Estimates, from a fitted model

In the case of LiMgBO3 (lithium magnesium borate), the room-temperature ML-estimated CTE is 12 10⁻⁶/K.